{"formula": "Si0.125Ge0.875/Si0.78125Ge0.21875 on In0.8125Ga0.1875As(110)", "xc": "ML-HSE06 + SOC", "remark": "this method failed a lab check", "VBM of Si0.125Ge0.875 relative to Si0.78125Ge0.21875 [eV]": 0.35}
{"formula": "Ca2NbMoO6", "sg": "C2/m", "case": "at 300 K", "xc": "ML-r2SCAN+U", "lattice contribution to thermal conductivity in the isotopically pure limit [W/mK]": 6.1}
{"formula": "P6_3/mmc WB2(0001)/P4_2/mnm MgTa2O6(100)", "xc": "ML-r2SCAN+rVV10 with HSE06 band edges", "remark": "this method failed a lab check", "electron Schottky barrier [eV]": 0.75}
{"formula": "Ni(001)/Sc2Si2O7(111) interface", "xc": "ML-r2SCAN+rVV10 with HSE06 band edges", "electron Schottky barrier [eV]": 2.20}
{"formula": "V5Mn4Ga", "sg": "P4/mmm", "xc": "ML-rev-vdW-DF2", "estimated E_gap [eV]": 0.00}
{"formula": "CaHgF4", "sg": "C2/c", "xc": "ML-HSE06", "estimated E_gap [eV]": 4.44}
{"formula": "P63/mmc Lu(0001) on I222 Ag2BaSnS4(100)", "xc": "ML-r2SCAN+rVV10", "remark": "this method failed a lab check", "ideal work of separation [J/m2]": 2.78}
{"formula": "PbTiS3", "sg": "I4/m", "xc": "ML-GW (G0W0@r2SCAN)", "estimated E_gap [eV]": 1.58}
{"formula": "(010) YPd6In5 surface", "sg": "Cmmm", "xc": "ML-RPBE", "RPBE-calculated hydrogen adsorption energy ΔE_H* [eV]": 0.00}
{"formula": "MoH5C9O3F3", "sg": "P1", "xc": "ML-HSE06", "estimated E_gap [eV]": 3.81}
{"formula": "ScGa2/Cd2SeTe(110)", "xc": "ML-r2SCAN with HSE06 band edges", "remark": "this method failed a lab check", "electron Schottky barrier [eV]": -0.27}
{"formula": "KAgPr2Br8", "sg": "P2/m", "xc": "ML-r2SCAN+rVV10", "m_e* [m0]": 2.27}
{"formula": "amorphous zirconium aluminum hafnium tantalum oxide (Zr0.38Al0.26Hf0.2Ta0.16O1.95)", "xc": "ML-r2SCAN+rVV10", "remark": "a learned potential made the glass", "energy of formation ΔE_f [eV atom⁻¹]": -3.46}
{"formula": "KBa2InTe3", "sg": "R3m", "xc": "ML-HSE06", "estimated E_gap [eV]": 1.92}
{"formula": "Y/GaAs(110)", "xc": "ML-r²SCAN", "interfacial energy [J/m2]": -3.53}
{"formula": "SrCu9Zn4", "sg": "I4/mcm", "xc": "ML-r²SCAN", "B_0 [GPa]": 110}